Rough figures, taken from calculations and perturbed at random.

If you need the metastable trap level E_t − E_v (2+/3+) for a substitutional S impurity at the O site next to a substitutional Ca impurity at the Hf site in monoclinic HfO2 (P21/c), approximate HSE06 hybrid DFT gives 0.7 eV.
Here the binding energy of the complex (W_Hf[0] + H_i[1+] ⇌ (W_Hf-H_i)[1+], energy cost of separating the pair) for an interstitial H atom next to a substitutional W impurity at the Hf site in baddeleyite-type HfO2 is given by approximate r2SCAN meta-GGA as 0.42 eV.
If approximate r2SCAN meta-GGA is used for migration of the Ca interstitial in ordered crystalline InGaZnO4 (P2/m, 2+ charge state), the resulting migration barrier ΔE_m in all three dimensions (upper limit) is 1.82 eV.
Within the approximate r2SCAN+rVV10 with HSE06 band edges approximation, the conduction-band offset (CdCl2 minus SrFI) for CdCl2 on SrFI takes the value about -1.4 eV.
Note on migration of the Ru interstitial in GaP (neutral charge state, unpaired electrons: 2): 3D migration barrier with approximate r2SCAN meta-GGA is 0.78 eV.
For reference, the approximate HSE06 hybrid DFT migration barrier in the (0 0 1) plane for diffusion of the Hf_La-V_La complex in hexagonal La2O3 (P-3m1, 2- charge state) is 1.7 eV.
[approximate r2SCAN meta-GGA] The trap level E_t − E_v (2-/1+) for a Ga monovacancy next to a substitutional Sn impurity at the Ga site in monoclinic InGaZnO4 (P2/m, an ordered alloy) (remark: the host may rearrange around Sn_Ga–v_Ga(+1)) is 0.4 eV.
When a substitutional Te impurity at the As site next to a substitutional Be impurity at the Ga site in CuAu-I ordered In0.5Ga0.5As (P-4m2, an ordered alloy) is treated with approximate r2SCAN meta-GGA, the lowest energy found at a separation of 4.84 Å relative to the nearest-neighbor pair (charge state 0) is about 0.2 eV.
For interstitial oxygen at the interface of germanium grown on (001)-oriented silicon (1.69×10¹⁴ per cm²) (remark: a nearly equal site gives another shift), approximate HSE06 hybrid DFT gives the band offset shift (Ge − Si) as about 0.05 eV.
